Surrogate-model predictions

1. film of LaGa₂(10-12) on Rh₂S₃(100): ML-estimated r2SCAN+rVV10 (remark: this method failed a lab check: work of separation) work of separation 2.46 J m⁻²
2. film of TbHg(110) on ThRh₃(111): ML-estimated r2SCAN+rVV10 work of separation 3.05 J m⁻²
3. Pm-3m SrMg(110) on P42/mnm CoGa3(001): ML-estimated r2SCAN+rVV10 work of separation 2.1 J m⁻²
4. CaF₂(111) with a K(110) overlayer: ML-estimated r2SCAN+rVV10 (remark: this method failed a lab check: a work of adhesion's change between two substrates) work of separation 0.32 J m⁻²